Output of a DFT surrogate for possibly hypothetical materials (not first-principles results):

With ML-r²SCAN, we obtain for SnPbO₄ (No. 65) a ν of 0.32. Calculations on Mg4Ru5Ag (P4/mmm) with ML-r²SCAN yield a ν of 0.30. With ML-r²SCAN, we obtain for InYO₃ (No. 15) a ν of 0.34. Calculations on Y2Ir4Ga3Al (P-4m2) with ML-r²SCAN yield a ν of 0.40. Calculations on Ir₂BiO₆ (No. 162) with ML-r²SCAN yield a ν of 0.32. Calculations on Sr₃SeS₂ (No. 164) with ML-r2SCAN+rVV10 yield a ν of 0.23. With ML-r²SCAN, we obtain for Zn₂NiMg₂S₅ (No. 119) a ν of 0.34. With ML-r²SCAN, we obtain for AlBaB₂Te₂S₄ (No. 160) a ν of 0.31. Calculations on AlZnNi₁₄O₁₆ (No. 123) with ML-r2SCAN+U yield a ν of 0.29. Calculations on RhBaP (No. 129) with ML-r2SCAN+rVV10 yield a ν of 0.28. With ML-r²SCAN, we obtain for Zn₂ZrGa₃ (No. 123) a ν of 0.28. With ML-r2SCAN+rVV10, we obtain for Y₃CBi (No. 221) a ν of 0.24.